Surrogate-model predictions

- 4H-SiC, In<sub>C</sub>-N<sub>i</sub>: ML-predicted DFT-HSE06 complex binding energy for (In<sub>C</sub>–N<sub>i</sub>)<sup>+</sup> formed from In<sub>C</sub><sup>0</sup> + N<sub>i</sub><sup>+</sup> (positive if bound) 1.12 eV